# Learned estimates of DFT results for possibly hypothetical materials (not simulated directly)

La2 O7 Si2 (P2₁/c) was studied in ML-r²SCAN and HSE06, where its electronic dielectric constant equals 3.08.